Estimates, from a fitted model

# ML-estimated energy gap [eV]; ML-estimated volume modulus [GPa]; ML-estimated formation enthalpy [eV/atom]
La3Cs3SiCuS10 = 2.31 34.0 -1.7
ZrAl6Hg3Se14 = 2.16 40.4 -0.9
Cs0.7Rb0.3SnI3 = 1.36 13.4 -1.0
NaNdIn4Se8 = 1.70 41.7 -1.0
KP0.85As0.15PbS4 = 2.51 20.1 -0.73
trigonal Zr0.8Si0.2S2 (P-3m1) = 1.89 47.9 -1.6
Cu0.42Bi1.8Ag0.2Se3 = 0.51 43.7 -0.31
Fe1.3Co0.7O3 = 1.61 195 -1.6
Na3MoBrO4 = 4.46 32.8 -2.1
Gd2BaO4 = 4.92 106 -3.6
Ca0.96Sr0.04CO3 = 6.96 70 -2.5
CeZn2.8Cd0.2P3 = 0.53 73 -0.73
AgCdPS4 = 2.71 38.7 -0.47
Na6TaS4Br2Cl = 2.79 22.5 -1.5
CSe2 = 3.09 5.8 0.55
Ba3Si0.96Sn0.04Sb2Se8 = 1.36 30.7 -1.2
ReO1.96S0.04 = 0.66 267 -1.5
Pb0.25Be0.75S = 2.40 60 -1.0
Be0.25Zn0.75Se = 3.20 72 -0.9
Ga3SbCl6 = 3.61 13.8 -1.2
Sb3ClO4 = 3.12 29.6 -1.4
Ga3Ag3Ge7Se20 = 2.15 33.4 -0.43
Tl2FeCu2Se4 = 0.69 35.0 -0.32
Ca0.92Cr0.08CuP2O7 = 3.15 70 -2.5
Rb3NaSb4S8 = 1.96 18.5 -0.77
Al0.1O0.9 = 3.05 14.8 -0.57
RbBiPt2Se6 = 1.04 25.9 -0.48
Co7GeSe5I = 0.76 59 -0.29
Cs2Cu2Cr3O12 = 1.50 25.9 -1.7
Ba3Al2Ge6O18 = 5.09 93 -2.6
Zn2CdP2 = 1.07 70 -0.30
Na4Ca2O5 = 4.05 69 -2.1